Machine-learning estimates, not calculations

* wurtzite ZnO [P63mc], As on Zn's site next to B on Zn's site: surrogate HSE06 hybrid DFT (remark: shallow levels aren't counted) triple donor level (2+/3+) above E_v 0.98 eV
* rhombohedral LaAlO3 [R-3c], B on Al's site next to Lu on La's site: ML-predicted HSE06 hybrid DFT (remark: shallow levels aren't counted) donor level (0/+) above E_v 0.55 eV
* α-Al₂O₃ [R3̄c], Ca–Mn defect pair (Ca_Al–Mnᵢ): surrogate HSE06 hybrid DFT (remark: shallow levels aren't counted) triple donor level (2+/3+) above E_v 0.96 eV
* wurtzite AlN, As–B defect pair (As_N–B_Al): ML-predicted HSE06 hybrid DFT (remark: shallow levels aren't counted) transition level (3+/4+) above E_v 0.28 eV
* hexagonal La₂O₃, Mg–P defect pair (Mg_La–P_O): surrogate HSE06 hybrid DFT (remark: shallow levels aren't counted) transition level (2-/0) above E_v 3 eV
* ordered Hf₀.₅Zr₀.₅O₂ [Pc], Te–Hf defect pair (Te_O–Hfᵢ), modeled as an ordered alloy: ML-HSE06 hybrid DFT (remark: shallow levels aren't counted) transition level (4-/2-) above E_v 5.43 eV
* zinc blende GaP, C–In defect pair (C_Ga–In_Ga): ML-predicted HSE06 hybrid DFT (remark: shallow levels aren't counted) acceptor ionization energy (-/0) 1.64 eV
* CuAu-I ordered In₀.₅Ga₀.₅As, Ta–Ni defect pair (Ta_In–Niᵢ), modeled as an ordered alloy: surrogate HSE06 hybrid DFT (remark: shallow levels aren't counted) donor level (0/+) above E_v 0.53 eV
* monoclinic ZrO₂ [P2₁/c], As–Y defect pair (As_O–Y_Zr): estimated HSE06 hybrid DFT (remark: shallow levels aren't counted) transition level (2+/4+) above E_v 2.03 eV
* bixbyite In₂O₃ [Ia3̄], Zn–vacancy defect pair (Zn_In–Va_O): ML-estimated HSE06 hybrid DFT (remark: shallow levels aren't counted) double donor level (+/2+) above E_v 0.22 eV
* zircon-type HfSiO₄, Fe–Ti defect pair (Fe_Si–Ti_Si): ML-estimated HSE06 hybrid DFT (remark: shallow levels aren't counted) acceptor ionization energy (-/0) 1.83 eV
* cubic CeO₂, Co–Cu defect pair (Coᵢ–Cuᵢ): ML-predicted HSE06 hybrid DFT (remark: shallow levels aren't counted) acceptor ionization energy (-/0) 3.46 eV
* diamond cubic Si, Cl–Sb defect pair (Cl_Si–Sb_Si): ML-predicted HSE06 hybrid DFT (remark: shallow levels aren't counted) donor level (0/+) above E_v 0.85 eV
* wurtzite GaN, C–K defect pair (C_N–Kᵢ): ML-predicted HSE06 hybrid DFT (remark: shallow levels aren't counted) donor level (0/+) above E_v 0.38 eV
* monoclinic HfO₂ [P2₁/c], Al–N defect pair (Al_Hf–Nᵢ): ML-HSE06 hybrid DFT (remark: shallow levels aren't counted) transition level (4-/2-) above E_v 4 eV
* zinc blende Si₀.₅Ge₀.₅ [F4̄3m], Ag–S defect pair (Ag_Si–S_Ge), modeled as an ordered alloy: ML-HSE06 hybrid DFT (remark: shallow levels aren't counted) acceptor ionization energy (-/0) 0.79 eV
* cubic Sc₂O₃, Cu–Ga defect pair (Cu_Sc–Ga_Sc): ML-predicted HSE06 hybrid DFT (remark: shallow levels aren't counted) acceptor ionization energy (-/0) 1.72 eV
* cubic diamond (C), H–K defect pair (Hᵢ–Kᵢ): ML-HSE06 hybrid DFT (remark: shallow levels aren't counted) double donor level (+/2+) above E_v 0.53 eV
* beta-Si₃N₄, As–K defect pair (As_N–Kᵢ): surrogate HSE06 hybrid DFT (remark: shallow levels aren't counted) double donor level (+/2+) above E_v 0.52 eV
* zinc blende SiC, Au–Bi defect pair (Au_C–Bi_Si): ML-predicted HSE06 hybrid DFT (remark: shallow levels aren't counted) acceptor ionization energy (-/0) 1.5 eV
* monoclinic Ga₂O₃, Sn–Ga defect pair (Sn_Ga–Gaᵢ): estimated HSE06 hybrid DFT (remark: shallow levels aren't counted) transition level (2+/4+) above E_v 3.1 eV
* α-CaF₂, Hf–F defect pair (Hf_Ca–Fᵢ): estimated HSE06 hybrid DFT (remark: shallow levels aren't counted) double donor level (+/2+) above E_v 0.83 eV
* cubic InP [F4̄3m], Ag–H defect pair (Ag_In–Hᵢ): surrogate HSE06 hybrid DFT (remark: shallow levels aren't counted) acceptor ionization energy (-/0) 0.2 eV
* InGaZnO₄ [P2/m], Be–Zn defect pair (Be_Ga–Zn_Ga), modeled as an ordered alloy: surrogate HSE06 hybrid DFT (remark: shallow levels aren't counted) acceptor ionization energy (-/0) 0.87 eV
* tetragonal SrTiO₃ [I4/mcm], B–C defect pair (B_Ti–C_Ti): ML-HSE06 hybrid DFT (remark: shallow levels aren't counted) acceptor ionization energy (-/0) 0.68 eV
* α-quartz GeO₂ [P3₁21], In–Na defect pair (In_Ge–Na_Ge): surrogate HSE06 hybrid DFT (remark: shallow levels aren't counted) triple acceptor level (3-/2-) above E_v 3.87 eV
* zinc blende GaAs, Ba–vacancy defect pair (Ba_Ga–Va_As): ML-HSE06 hybrid DFT (remark: shallow levels aren't counted) transition level (0/2+) above E_v 0.35 eV
* BN [F-43m], C on N's site next to Ga on B's site: ML-estimated HSE06 hybrid DFT (remark: shallow levels aren't counted) acceptor ionization energy (-/0) 1.38 eV
* rock salt MgO, O–Fe defect pair (O_Mg–Feᵢ): surrogate HSE06 hybrid DFT (remark: shallow levels aren't counted) acceptor ionization energy (-/0) 4.42 eV
* 2H-WSe₂, Ag–Cl defect pair (Ag_W–Cl_Se): surrogate HSE06 hybrid DFT (remark: shallow levels aren't counted) acceptor ionization energy (-/0) 0.56 eV
* α-SnO [P4/nmm], Cl–Cl defect pair (Clᵢ–Clᵢ): ML-predicted HSE06 hybrid DFT (remark: shallow levels aren't counted) transition level (0/2+) above E_v 0.15 eV
* ZrSiO4 [I41/amd], interstitial H next to interstitial K: estimated HSE06 hybrid DFT (remark: shallow levels aren't counted) transition level (2-/0) above E_v 6.26 eV